Output of a DFT surrogate for real and hypothetical materials (not simulated directly)

ML-r2SCAN gives the (511) surface of Y2Cu2Sn (space group Cmmm) an E_vac − EF of 3.6 eV.
ML-r2SCAN predicts that monoclinic La₅ZrN₆ (space group C2/m, no. 12) has an electrical resistivity at 300 K of 55 μΩ cm.
ML-r2SCAN+rVV10 predicts that orthorhombic CuCr₂S₃Br (space group Cmcm, no. 63) has an estimated energy gap of 0.5 eV.
ML-r2SCAN predicts that ScIr2 on Ga2AsSb(001) has a γ_int of 0.4 J m⁻².
ML-r2SCAN with HSE06 band edges gives Ba on S's site in Rb2LiSc3S6 (space group R-3m) (in the growth that favours it most) (remark: further charges may be stable) a formation energy for EF in the middle of the band gap of 2.7 eV.
ML-r2SCAN predicts that a neutral V_{B} center in monoclinic LaCr₂B₆ (space group C2, no. 5) (B-rich) has a formation energy of 2.1 eV.
ML-HSE06 + SOC predicts that In0.6875Al0.3125P/In0.375Ga0.625P on Al0.3125Ga0.6875As(001) (remark: this method failed a lab check) has a conduction-band edge of In₀.₃₇₅Ga₀.₆₂₅P above that of In₀.₆₈₇₅Al₀.₃₁₂₅P of -0.1 eV.
ML-PBEsol predicts that monoclinic LaY₁₂Lu₃O₂₄ (space group C2/c, no. 15) has a heat of formation of -3.6 eV per atom.
ML-r2SCAN predicts that tetragonal HfV₄N₅ (space group I4/m, no. 87) has an elastic shear modulus of 170 GPa.
ML-r2SCAN+rVV10 gives Al(111) on Sr-ended SrHfO3(101) (orthorhombic perovskite structure) (remark: this method failed a lab check) an ideal work of separation (W_sep) of 1.1 J m⁻².
ML-r2SCAN gives the (10-12) surface of Ca4AuSb3 (space group P63/mmc) an E_vac − EF of 3.3 eV.
ML-HSE06 + SOC predicts that the interface of GaAs₁₋ₓSbₓ (x = 0.375) with Ge, coherently strained to (001)-oriented Si (remark: this method failed a lab check) has a conduction-band edge of Ge above that of GaAs₀.₆₂₅Sb₀.₃₇₅ of 0.0 eV.
ML-PBEsol + SOC predicts that orthorhombic ScV (space group Imma, no. 74) has an electrical resistivity at 300 K of 130 μΩ cm.
ML-r2SCAN+rVV10 with HSE06 band edges predicts that Fm-3m YN(100) on F-43m ZnSe(110) has a valence-band edge of YN above that of ZnSe of 0.4 eV.
ML-r2SCAN+U+rVV10 predicts that the (010) surface of CsTiBr3 (space group P-1) (from the bulk band edges) has an IP of 4.0 eV.
ML-r2SCAN with HSE06 band edges gives a Te_{F} center in tetragonal Ca₂MgF₆ (space group I4/mmm, no. 139) (remark: further charges may be stable) a trap level Et − Ev (0/-) of 5.0 eV.